Rough figures, taken from calculations and perturbed at random.

Entry for an YP(100)/CrSb(10-10) stack: approximate r²SCAN+rVV10 work of separation = 1.3 J/m².
Based on approximate r²SCAN+rVV10, the work of separation for Rh(111) on ZrO2(100) (polar orthorhombic hafnia structure) (remark: this method failed a lab check: a work of adhesion's change between two substrates) is estimated at 1.70 J/m².
Density functional theory with approximate r²SCAN+rVV10 puts the work of separation for an Y2MoO6(100)/CdCN2(01-12) stack at about 0.34 J/m².
For the work of separation of a Si3Ge(112) [diamond structure (110)]/NaO(10-10) stack, approximate r²SCAN+rVV10 yields about 2.81 J/m².
As for a ThN(111)/hexagonal MoTe2(0001) stack (remark: this method failed a lab check: work of separation), the work of separation with approximate r²SCAN+rVV10 comes out at 1.4 J/m².
For a MgSc2S4(100)/CaO(100) stack, we find the approximate r²SCAN+rVV10 work of separation to be about 0.03 J/m².
For reference, the approximate r²SCAN+rVV10 work of separation for a Pd3B(010)/Bi3Se4(0001) stack is 1.7 J/m².
[approximate r²SCAN+rVV10] The work of separation for a WSi2(001)/CuRhO2(10-14) stack (remark: this method failed a lab check: work of separation) is about 3.0 J/m².
For reference, the approximate r²SCAN+rVV10 work of separation for 2L-ThSe3 (remark: this method failed a lab check: work of separation) is about 0.5 J/m².
Our approximate r²SCAN+rVV10 estimate of the work of separation for Ni(111) on Sn-ended Zr2SnC(0001) (211 MAX structure) (remark: this method failed its lab check) is 3.8 J/m².
With approximate r²SCAN+rVV10, the work of separation for a CoGe(110)/Nb(111) stack is about 3.8 J/m².
